Learned estimates of DFT results.

Calculations on MgHg2Se3 (space group Imm2) with ML-r²SCAN+rVV10 yield a rigidity modulus of 14.0 GPa.

With ML-DFT (r2SCAN), we obtain for LiMg6LuO8 (space group P4/mmm) an ion-clamped dielectric constant (r²SCAN) of 3.30.

With ML-hybrid DFT (HSE06), we obtain for ZnTeO4 (space group P2/c) a predicted energy band gap of 2.80 eV.

Calculations on monolayer MoS2 covered by amorphous Al0.8Si0.2O0.36N0.83 with ML-r²SCAN with hybrid band edges (remark: a learned potential made the glass; this method failed a lab check) yield a conduction band offset (CBO, barrier for electrons) of 1.72 eV.

With ML-r²SCAN with HSE06's shift, we obtain for amorphous Al56Ca37Bi7 oxide (remark: a learned potential made the glass; this method failed a lab check) a predicted Eg (Tauc) of 4.60 eV.

Calculations on Pt2InGa5 (space group Immm) with ML-DFT (r2SCAN) yield a rigidity modulus of 25.6 GPa.

With ML-r²SCAN+U, we obtain for Ba2IrC3O9F (space group P2_1/m, no. 11) a rigidity modulus of 24.9 GPa.

Calculations on amorphous SiHfAlOx (Si:Hf:Al = 47:42:11) with ML-r²SCAN+rVV10 (remark: a learned potential made the glass) yield a formation energy E_f of -3.27 eV per atom.

Calculations on AuTeI (space group P2_1/c, no. 14) with ML-r²SCAN+rVV10 yield an effective mass (holes) of 1.07 m_0.

With ML-r²SCAN+rVV10, we obtain for AlPtTe2 (space group P4_2/m, no. 84) a predicted energy band gap of 0.45 eV.

With ML-DFT (r2SCAN), we obtain for a GaZn3P12(102) slab (space group Pmmn, no. 59) a work function φ of 5.16 eV.

Calculations on a Ru2CaSc(110) slab (space group Fm-3m, no. 225) with ML-r²SCAN+rVV10 yield a work function φ of 3.44 eV.

With ML-r²SCAN+rVV10, we obtain for a film of CuAl(001) [C2/m] on KF(100) [Fm-3m] (remark: this method failed a lab check) an interfacial work of separation of 0.61 J m⁻².

Calculations on Co2BiTlCl8 (space group R-3, no. 148) with ML-r²SCAN+U+rVV10 yield an effective mass (holes) of 10.6 m_0.

Calculations on Rb2Si2S5 (space group C2/c, no. 15) with ML-r²SCAN+rVV10 yield a rigidity modulus of 8.2 GPa.

With ML-r²SCAN+rVV10 with HSE06 band edges, we obtain for Os(0001) [P6_3/mmc]/BaGeO3(001) [P2_12_12_1], lattice match 2 (remark: this method failed a lab check) an electron Schottky barrier of 1.03 eV.